Surrogate-model predictions

Crystal	Method	Remark	Result
tetragonal TiSb2(112) on a hexagonal ZnO(0001)A substrate	ML-predicted r²SCAN+rVV10	this method failed a lab check: work of separation	work of separation (WoS) 1.95 J m-2
orthorhombic GeAsSe(001) on a rhombohedral KNdS2(0001) substrate	ML-predicted r²SCAN+rVV10	-	work of separation (WoS) 0.24 J m-2
Fm-3m PbS(110) on P42/mnm MgF2(110)	ML-predicted r²SCAN+rVV10	-	work of separation (WoS) 0.36 J m-2
CsCl-type ErMg(100) on a CsCl-type TiTc(111) substrate	ML-predicted r²SCAN+rVV10	-	work of separation (WoS) 3.6 J m-2
orthorhombic Ru5Si3(010) on an anti-ThCr2Si2-type Gd2BiO2(001) substrate	ML-predicted r²SCAN+rVV10	-	work of separation (WoS) 3.25 J m-2
hexagonal VP(10-10) on a TiAl3-type NbGa3(101) substrate	ML-predicted r²SCAN+rVV10	-	work of separation (WoS) 2.44 J m-2
fluorite-type PtIn2(111) on a tetragonal WSi2(110) substrate	ML-predicted r²SCAN+rVV10	-	work of separation (WoS) 2.01 J m-2
Ca(001)/SiO2(110) (rutile structure)	ML-predicted r²SCAN+rVV10	this method failed a lab check: a work of adhesion's change between two substrates	interfacial cleavage energy 1.37 J m-2